Neural-network predictions for known or invented materials

Calculations on Si₃Ni₂₀GeAs₄ in P4/mmm, No. 123 with ML-DFT-r2SCAN yield a B_0 of 205 GPa.
With ML-DFT-PBEsol, we obtain for Sr2HfVC2N2 in P63/mmc a formation energy of -0.80 eV per atom.
With ML-DFT-r2SCAN, we obtain for amorphous SiO₂/HfO₂ with a mixed-oxide dipole layer (75% Sm, 25% Ti) (remark: a learned potential made the glass; this method failed a lab check; the HfO2 is largely crystalline) a ΔV_th of -0.363 V.
With ML-DFT-r2SCAN, we obtain for the Ni_Rh–Rh_Ni double antisite in Ni₃Rh in Pm3̄n, No. 223 (charge: 0) a ΔE for site exchange of a nearby atom pair of 0.00 eV.
Calculations on K2MnZnIn2F12 in P-1 with ML-DFT-HSE06 yield a predicted bandgap energy of 3.71 eV.
Calculations on Ta2Ni on In2AsP(001) with ML-DFT-r2SCAN yield an interfacial energy of 0.30 J m-2.
With ML-r²SCAN+rVV10, we obtain for tetragonal Ba₂SnO₄(001) covered by trigonal SiO₂(101̄0), fit 2 (remark: this method failed a lab check) an ideal work of separation of 2.15 J m-2.
With ML-DFT-r2SCAN, we obtain for ErBi(AsO₄)₂ in I4̄m2, No. 119 (remark: without LO-TO splitting) a highest Γ-point phonon frequency of 866 cm⁻¹.
Calculations on BiGaTeS₆ in P312, No. 149 with ML-GW (G₀W₀@r²SCAN) yield a predicted bandgap energy of 1.30 eV.
With ML-DFT-r2SCAN, we obtain for the neutral In vacancy (V_In) in Ti₆MoIn₅ in C2/m, No. 12 (μ_In at the In-rich limit) a ΔE_f of 2.21 eV.
With ML-DFT-r2SCAN, we obtain for a crystalline HfTaN₂/HfSiO₄ gate stack (remark: a learned potential made the glass) an unrelaxed interfacial separation energy per unit area of 0.79 J m-2.
With ML-r²SCAN and r²SCAN+rVV10, we obtain for Ag₂MgSnO₄ in I4̄2m, No. 121 a high-frequency relative permittivity of 4.71.